Machine-learning estimates, not calculations

Nb at a Zr site paired with interstitial Li in monoclinic ZrO2 (P21/c) was studied in ML-HSE06, where its charge-neutral pair binding energy equals 1.11 eV.
Ta on the Hf sublattice and interstitial Cu side by side in hafnon (HfSiO4) was studied in surrogate HSE06, where its binding energy (positive if they attract) (Ta_Hf(+1) + Cu_i(+1) → Ta_Hf–Cu_i(+2)) equals -0.07 eV.
The Nb_Ge-Se_Ge complex in SiGe, ordered as zinc blende (the real alloy is random) was studied in ML-HSE06, where its binding energy (positive if they attract) (Nb_Ge(0) + Se_Ge(+1) → Nb_Ge–Se_Ge(+1)) equals 0.64 eV.
C at an interstitial site and Li at a site normally held by Ga on neighbouring sites in wurtzite GaN was studied in ML-estimated HSE06, where its binding energy evaluated at mid-gap equals 3.16 eV.
Ge at a site normally held by C and Zn occupying one C site on neighbouring sites in C (Fd-3m) was studied in ML-estimated HSE06, where its binding energy evaluated at the valence band's top equals 1.49 eV.
A substitutional Pd atom adjacent to vanadium at an interstitial site in Si (silicon) was studied in ML-DFT-HSE06, where its Eb (isolated defects minus complex) for (Pd_Si-vanadium_i)^0 from Pd_Si^-1 + vanadium_i^+1 equals 1.47 eV.
Within ML-predicted HSE06, a nearest-neighbor pair of a H_i interstitial and substitutional I on the O sublattice in monoclinic HfO2 is found to have a binding energy for I_O(+1) + H_i(-1) → I_O–H_i(0) of 0.69 eV.
Substitutional Si on the Be site immediately neighbouring the Sc_Be substitutional defect in bromellite (BeO) was studied in estimated HSE06, where its binding energy (positive if they attract) (between neutral defects) equals 1.3 eV.